Calculated results with some random noise added

monoclinic HfO2, first-neighbour pair formed by one C atom in place of a host O atom and the Mg_Hf substitutional defect
functional: approximate HSE06
binding energy (positive if they attract) (C_O(+2) + Mg_Hf(-2) → C_O–Mg_Hf(0)): 2.15 eV

rhombohedral LaAlO3 (R-3c), Sr_La substitution beside Si in place of one Al atom
functional: approximate HSE06
energy of the +1/0 transition above the valence band top: 0.04 eV

β-Si3N4, P in place of one Si atom beside a C_N substitution
functional: approximate HSE06
binding energy at E_F = mid-gap: 1.2 eV

silicon, nearest-neighbour pair of an interstitial H atom and C on the Si sublattice
functional: approximate HSE06
energy released by the reaction C_Si(0) + H_i(-1) → C_Si–H_i(-1): 0.76 eV